{"formula": "zinc tin trioxide (ZnSnO₃)", "sg": "R3c", "xc": "ML-r²SCAN", "predicted direct band gap [eV]": 1.96}
{"formula": "Co3MnSe4", "sg": "P-43m", "xc": "ML-HSE", "predicted direct band gap [eV]": 1.88}
{"formula": "BaNaF₅", "sg": "Pmmn", "xc": "ML-r²SCAN", "predicted direct band gap [eV]": 1.69}
{"formula": "C13H15InN2", "sg": "P-1", "xc": "ML-r²SCAN+rVV10", "predicted direct band gap [eV]": 2.44}
{"formula": "Rb₃SrHg₂F₉", "sg": "P-3m1", "xc": "ML-r²SCAN", "predicted direct band gap [eV]": 2.85}
{"formula": "Na₂TiSi₆O₁₅", "sg": "P312", "xc": "ML-r²SCAN", "predicted direct band gap [eV]": 3.89}
{"formula": "SiW2O6", "sg": "C2/c", "xc": "ML-r²SCAN+U", "predicted direct band gap [eV]": 1.16}
{"formula": "Mg2FeLu3O8", "sg": "Imm2", "xc": "ML-r²SCAN+U", "predicted direct band gap [eV]": 2.75}
{"formula": "K₃₆CrAg₁₇Sb₁₈", "sg": "P-1", "xc": "ML-r²SCAN", "predicted direct band gap [eV]": 0.93}
{"formula": "Li₂RbBi₃S₆", "sg": "C2/m", "xc": "ML-HSE", "predicted direct band gap [eV]": 2.31}
{"formula": "KMn(CO₃)₂", "sg": "P2₁", "xc": "ML-GW (G0W0@r²SCAN)", "predicted direct band gap [eV]": 3.40}
{"formula": "KRbCdF₄", "sg": "P2₁", "xc": "ML-HSE", "predicted direct band gap [eV]": 6.32}
{"formula": "AgZnN", "sg": "F-43m", "xc": "ML-r²SCAN", "predicted direct band gap [eV]": 0.43}
{"formula": "C₃H₇MnNO₇", "sg": "P2₁2₁2₁", "xc": "ML-HSE", "predicted direct band gap [eV]": 5.05}
{"formula": "RbSn₂Nb₃O₁₀", "sg": "Pmc2₁", "xc": "ML-HSE", "predicted direct band gap [eV]": 2.71}
{"formula": "Na₅Y₄Si₄O₁₆F", "sg": "I-4", "xc": "ML-HSE", "predicted direct band gap [eV]": 6.69}
{"formula": "Ba₃Sr₄Ca₂Al₆As₁₂", "sg": "P-1", "xc": "ML-r²SCAN+rVV10", "predicted direct band gap [eV]": 1.13}
{"formula": "N₁₅H₁₂Cl₂O₂", "sg": "P-1", "xc": "ML-HSE", "predicted direct band gap [eV]": 3.13}
{"formula": "HoBi2O4Cl", "sg": "P4/mmm", "xc": "ML-HSE", "remark": "4f levels left out", "predicted direct band gap [eV]": 2.86}
{"formula": "Sc₂NbVIr₄Sb₄", "sg": "I-4", "xc": "ML-r²SCAN", "predicted direct band gap [eV]": 0.84}
{"formula": "CuLaF₆", "sg": "Fm-3m", "xc": "ML-HSE", "predicted direct band gap [eV]": 4.19}
{"formula": "Mg₄HgSe₅", "sg": "R3", "xc": "ML-r²SCAN", "predicted direct band gap [eV]": 1.81}
{"formula": "KLi₂Sr₂BAs₂Te₂", "sg": "P2₁/c", "xc": "ML-HSE", "predicted direct band gap [eV]": 2.22}
{"formula": "Os₃As₂S₄", "sg": "P2₁", "xc": "ML-r²SCAN", "predicted direct band gap [eV]": 1.08}